Estimates, from a fitted model

Table. ML-estimated band gap [electronvolts].
Ba2Sr2MnSe2O2, 2.1
K3SiF7 (P4/mbm, no. 127), 9.2
GeIn2PbSe6, 1.6
BaCa5S6 (C2/m), 4.1
LiGeIrS4, 1.7
KHoO2, 6.0
Gd2O0.15S0.85Cl4, 4.5
KRb2AsBr6, 2.5